Approximate values: calculated results with some random noise added.

Going by approximate r2SCAN, the segregation energy (from the interior of AlN) for S in place of N at the interface of AlN on GaN(0001) (2.85×10¹⁴ per cm²) should be -0.7 eV.
Estimated segregation energy (from the interior of AlN) for P in place of N at the interface of AlN on GaN(0001) (2.85×10¹⁴ per cm²) (approximate r2SCAN): about -1.49 eV.
In the case of substitutional Zn on Ge or Si sites at the Si₀.₅Ge₀.₅/Si(111) interface (0.65×10¹⁴ per cm²) (remark: the alloy is an ordered stand-in), the segregation energy (from the interior of Si) from approximate r2SCAN is about -0.4 eV.
Modelling Be in place of Al or Ga at the interface of Al0.25Ga0.75As on GaAs(001) (1.56×10¹⁴ per cm²) with approximate HSE06, one finds that the segregation energy (from the interior of GaAs) is 0.05 eV.
Here the segregation energy (from the interior of In0.5Ga0.5As) for the Sn-on-Ga or Sn-on-In substitutional defect at the interface of In₀.₅Ga₀.₅As on (001) InP (0.72×10¹⁴ per cm²) is given by approximate r2SCAN as about 0.09 eV.
For reference, the approximate r2SCAN segregation energy (from the interior of InP) for the Mn-on-Al or Mn-on-In substitutional defect at the interface of In₀.₅Al₀.₅As on (001) InP (1.43×10¹⁴ per cm²) is -0.11 eV.
When the Be-on-Ga or Be-on-In substitutional defect at the interface of In₀.₅Ga₀.₅P on (001) GaAs (1.56×10¹⁴ per cm²) is treated with approximate HSE06, the segregation energy (from the interior of GaAs) is about 0.0 eV.
Note that the approximate r2SCAN segregation energy (from the interior of Ge) for the Ge/Si(001) heterostructure with an interfacial Ge or Si atom replaced by C (1.69×10¹⁴ per cm²) is -0.39 eV.
This section concerns the InAs/GaSb(001) heterostructure with an interfacial Ga atom replaced by Si (1.33×10¹⁴ per cm²), whose segregation energy (from the interior of GaSb) in approximate HSE06 is about -0.08 eV.
Approximate r2SCAN | the Ge-on-Al or Ge-on-Ga substitutional defect at the interface of Al₀.₂₅Ga₀.₇₅N on (0001) GaN (0.95×10¹⁴ per cm²) | segregation energy (from the interior of Al0.25Ga0.75N) | -0.01 eV
The approximate r2SCAN data give the segregation energy (from the interior of GaAs) for H as an interstitial at the interface of Al0.25Ga0.75As on GaAs(001) (1.56×10¹⁴ per cm²) as -0.03 eV.
If you need the segregation energy (from the interior of Si) for an interstitial sodium impurity at the film-substrate interface of Si₀.₇₅Ge₀.₂₅ on Si(110) (0.6×10¹⁴ per cm²) (remark: the alloy is an ordered stand-in), approximate r2SCAN gives -0.14 eV.
For substitutional B on Ge or Si sites at the Si₀.₅Ge₀.₅/Ge(001) interface (0.78×10¹⁴ per cm²) (remark: the alloy is an ordered stand-in), we find the approximate r2SCAN segregation energy (from the interior of Si0.5Ge0.5) to be about -0.1 eV.
